Learned estimates of DFT results for possibly hypothetical materials (not first-principles results).

[ML-r2SCAN] stannite Cu2MgSe4Sn: vibrational free energy (50 K) = 26.8 meV/atom